Predictions of a model fitted to DFT for materials that may not exist (not calculations)

1. NdPS (Pnma): ML-r²SCAN+rVV10 hole mass 0.88 m_e
2. K2SrP2O6 (C2/m), (100) surface: ML-r²SCAN surface energy 0.47 J/m2
3. V5NbO12 (C2/m), neutral O vacancy, O-rich: ML-r²SCAN formation energy 3.81 eV
4. Mg₂Ni(1 1 1) surface (Fm3̄m, #225): ML-RPBE adsorption energy of H by RPBE -0.45 eV
5. K16SbAs7W4O40 (P21/m): ML-HSE06 electronic permittivity 2.64
6. Fr4MnBr6 (R-3c): ML-r²SCAN+U estimated band gap 3.75 eV
7. SrPbTi2O6 (Pnma), neutral O vacancy, O-rich: ML-r²SCAN formation energy 4.93 eV
8. WB2O6 (Pnma): ML-r²SCAN formation energy -2.37 eV/atom
9. LiB₆C(0 0 1) surface (Cmce, #64), from the bulk band edges: ML-r²SCAN ionization energy 5.48 eV
10. SnIrRhMg (F4̄3m, #216): ML-r²SCAN bulk modulus 181 GPa
11. niobium silicon tungsten oxide glass (Si/(Nb+Si+W) = 0.3, W/(Nb+Si+W) = 0.16): ML-r²SCAN with HSE06's shift (remark: a learned potential made the glass; this method failed a lab check) estimated Tauc gap 4.21 eV
12. Au₃Ga/a-ZrO₂ interface: ML-r²SCAN (remark: a learned potential made the glass) unrelaxed work of separation 0.97 J/m²